{"compound": "AlAs/InP heterojunction on a (001) AlP substrate", "method": "ML-HSE06 + spin-orbit coupling", "remark": "this method failed a lab check", "valence band offset ΔEv (positive if lower in the second layer) [eV]": -0.25}
{"compound": "C4H2OS4", "space_group": "Pmc21", "system": "at 300 K", "method": "ML-r2SCAN meta-GGA", "lattice thermal conductivity κl in the absence of isotopic disorder [W m-1 K-1]": 2.04}
{"compound": "Mg2GeGa2O7", "space_group": "P-421m", "system": "(100) surface, from the bulk band edges", "method": "ML-HSE06 hybrid DFT", "VBM depth below vacuum [eV]": 8.84}
{"compound": "Cr2Sb4Mo2P5O28", "space_group": "P-1", "system": "(001) surface", "method": "ML-r2SCAN+U+rVV10", "E_surf [J/m^2]": 0.48}
{"compound": "Ti2ZnC", "space_group": "P63/mmc", "system": "(0001) surface", "method": "ML-RPBE", "RPBE ΔE_ads(*C) [eV]": 1.37}
{"compound": "Ba4Sr2Li6Se6S3", "space_group": "P31c", "method": "ML-HSE06 with spin-orbit coupling", "estimated E_gap [eV]": 3.01}
{"compound": "Ta3B4 contact on diamond(001)", "method": "ML-r2SCAN with HSE06 band edges", "remark": "this method failed a lab check", "n-type SBH [eV]": 4.36}
{"compound": "NaNpTeSe", "space_group": "R3m", "method": "ML-evGW0", "estimated E_gap [eV]": 1.62}
{"compound": "SrCoRuO6", "space_group": "P312", "method": "ML-PBEsol+U", "clamped-ion dielectric permittivity ε(∞)": 10.9}
{"compound": "A15 Nb", "system": "Zn at infinite dilution", "method": "ML-r2SCAN meta-GGA", "solution energy relative to the elemental solute [eV]": -0.22}
{"compound": "Hf2La3Ru3", "space_group": "R32", "method": "ML-r2SCAN meta-GGA", "bulk modulus [GPa]": 83}
{"compound": "K3AmF7", "space_group": "Cm", "system": "K_i center", "method": "ML-DD-RSH-CAM", "remark": "further charges may be stable", "transition level ε(0/-1) measured from the VBM [eV]": 6.78}
{"compound": "La4N2Se3", "space_group": "C2/c", "system": "Ni_La center", "method": "ML-r2SCAN+rVV10 with HSE06 band edges", "remark": "further charges may be stable", "transition level ε(0/-1) measured from the VBM [eV]": 0.85}
{"compound": "Zr3Mn2Ir2CN", "space_group": "C2", "system": "neutral V_Ir center, Ir-rich limit", "method": "ML-r2SCAN meta-GGA", "formation enthalpy [eV]": 2.42}
{"compound": "GaSi5GeSe7", "space_group": "P21", "method": "ML-HSE06 hybrid DFT", "estimated E_gap [eV]": 1.36}
{"compound": "RhRu6Zn", "space_group": "P4/mmm", "method": "ML-r2SCAN meta-GGA", "estimated E_gap [eV]": 0.00}
{"compound": "Zr dissolved in Ta at 600 K", "method": "ML-r2SCAN meta-GGA", "Gibbs energy of GB segregation [eV]": -0.53}
{"compound": "amorphous tungsten magnesium tellurium oxide (W0.54Mg0.3Te0.16O2.24)", "method": "ML-r2SCAN with HSE06's shift", "remark": "a learned potential made the glass; this method failed a lab check", "estimated Tauc optical gap [eV]": 4.18}
{"compound": "Sr3Ir", "space_group": "P-31m", "system": "(10-11) surface", "method": "ML-r2SCAN+rVV10", "E_surf [J/m^2]": 0.47}
{"compound": "Na4V3SbO12", "space_group": "C2", "system": "Si_V center, defect formation energy minimized over growth conditions", "method": "ML-r2SCAN with HSE06 band edges", "remark": "further charges may be stable", "defect formation energy at mid-gap [eV]": 1.03}
{"compound": "Pt3ZnGa2", "space_group": "P2_1/m", "method": "ML-r2SCAN meta-GGA", "formation enthalpy [eV per atom]": -0.63}
{"compound": "GaAsP (56.25% P)/ZnMgS (43.75% Zn) heterojunction on a (001) Al0.0625Ga0.9375P substrate", "method": "ML-HSE06 + spin-orbit coupling", "remark": "this method failed a lab check", "conduction band offset ΔEc (positive if lower in the first layer) [eV]": -0.01}
{"compound": "In0.5625Al0.125Ga0.3125P/CdSTe (31.25% Te) heterojunction on a (001) GaSb substrate", "method": "ML-HSE06 + spin-orbit coupling", "remark": "this method failed a lab check", "conduction band offset ΔEc (positive if lower in the first layer) [eV]": -0.17}
{"compound": "YScS2Br2", "space_group": "Pmm2", "method": "ML-r2SCAN and r2SCAN+rVV10", "εs": 11.0}
{"compound": "TaIr contact on Cd2SeTe(110)", "method": "ML-r2SCAN meta-GGA", "interface energy [J/m^2]": 1.25}
{"compound": "Pd(100)/ML BiOI", "method": "ML-r2SCAN+rVV10 with HSE06 band edges", "remark": "this method failed a lab check", "n-type SBH [eV]": -0.24}
{"compound": "Na2ZnInF8", "space_group": "P-1", "method": "ML-r2SCAN meta-GGA", "hole eff. mass [m_e]": 10.2}
{"compound": "Sb dissolved in W at 450 K", "method": "ML-r2SCAN meta-GGA", "Gibbs energy of GB segregation [eV]": -1.84}
{"compound": "NH4Ni(HCO2)Br2", "space_group": "C2/c", "method": "ML-r2SCAN+U+rVV10 and HSE06", "εs": 5.63}
{"compound": "Sr3CaCdRe2O12", "space_group": "Pnma", "method": "ML-r2SCAN+U", "hole eff. mass [m_e]": 5.2}
{"compound": "Mg in Ni at 550 K", "method": "ML-r2SCAN meta-GGA", "Gibbs energy of GB segregation [eV]": -0.58}
{"compound": "a-SiO2/TeO_x/a-HfO2 (10.9×10¹⁴ Te atoms/cm² in the interlayer)", "method": "ML-r2SCAN meta-GGA", "remark": "a learned potential made the glass; this method failed a lab check; the HfO2 is largely crystalline", "ΔVt [V]": -0.913}